Machine-learning estimates, not calculations

crystal  method  remark  work per unit area to separate the interface into two free surfaces [J/m^2]
Pnma Ni2Si(001) on P63/mmc Tc(10-11)  ML-r2SCAN+rVV10  -  5
hexagonal Tm(0001)/W(111) [Pm3̄n] interface  ML-r2SCAN+rVV10  -  4.2
cubic ErMg(110)/orthorhombic Ba₃GeO(010) interface  ML-r2SCAN+rVV10  this method failed a lab check: work of separation  1.17
cubic ThP(100)/orthorhombic PrScO₃(101) interface  ML-r2SCAN+rVV10  this method failed a lab check: work of separation  1.69
cubic PdCu₃(100)/TiSi₂(021) [Cmcm] interface  ML-r2SCAN+rVV10  -  3.38
cubic CaF₂(111)/trigonal BaMg₂P₂(0001) interface  ML-r2SCAN+rVV10  -  0.5
Pm-3n W(110) on Pmmn TaNi3(010)  ML-r2SCAN+rVV10  -  5.38
tetragonal In(110)/cubic LiGa(100) interface  ML-r2SCAN+rVV10  -  1.17